an ML model of a dielectric-dependent hybrid with spin–orbit coupling predicts that the interface of PbHfO₃ with BaSnO₃, strained to Sr₀.₅Pb₀.₅HfO₃ (001) (remark: this method failed a lab check) has a valence band offset of PbHfO₃ with respect to BaSnO₃ of 1.29 eV.

ML-r²SCAN gives GaBi₃O₇ (C222₁) an E_f of -1.27 eV atom⁻¹.